Dy₂Te₂S(100) in Pnma by ML-r2SCAN+rVV10 (remark: 4f levels left out) -> ionisation energy 5.53 eV
Sr₂PdO₄ in Pbca by ML-DFT (r2SCAN) -> formation energy from the elements -2.03 eV atom⁻¹
CaGe(VO₄)₂(311) in C2/c, from the bulk band edges by ML-DFT (r2SCAN) -> ionisation energy 8.37 eV
interface of In₀.₅₆₂₅Ga₀.₄₃₇₅As₀.₀₆₂₅P₀.₉₃₇₅ with InP on InP(001) by ML-HSE06 + SOC (remark: this method failed a lab check) -> barrier height for electrons going from In₀.₅₆₂₅Ga₀.₄₃₇₅As₀.₀₆₂₅P₀.₉₃₇₅ to InP -0.11 eV